Surrogate-model predictions

formula, method, remark, work of separation [J m-2]
P63mc InN(10-10) on Fm-3m K2PtCl6(111), ML-predicted r2SCAN+rVV10, -, 0.77
Pm-3m FeRh(111) on P-3m1 MgCl2(0001), ML-predicted r2SCAN+rVV10, this method failed a lab check: work of separation, 0.46
KNO3 (11-20) on AlTaO4 (001), ML-predicted r2SCAN+rVV10, -, 0.4
Mn2Au (110) on TiO2 (100) (P4_2/mnm), ML-predicted r2SCAN+rVV10, this method failed a lab check: work of separation, 1.39
LuMg (111) on BeO (0001)A, ML-predicted r2SCAN+rVV10, this method failed a lab check: work of separation, 2.72
Cu3Al (001) on NbO (100), ML-predicted r2SCAN+rVV10, -, 3.23
Ti3Al (0001) on Pd (100), ML-predicted r2SCAN+rVV10, -, 5.39
WP2 (010) on PbBr2 (001), ML-predicted r2SCAN+rVV10, this method failed a lab check: work of separation, 0.3
Cu3Au (100) on Ba2In2O5 (100), ML-predicted r2SCAN+rVV10, this method failed a lab check: work of separation, 2
Al (100) on In (001), ML-predicted r2SCAN+rVV10, -, 1.27
Os (0001)/La-terminated X1 oxyorthosilicate-structured La2SiO5 (010) stack, ML-predicted r2SCAN+rVV10, this method failed a lab check: a work of adhesion's change between two substrates, 1.1
Co2FeGa (111) on TlI (010), ML-predicted r2SCAN+rVV10, this method failed a lab check: work of separation, 1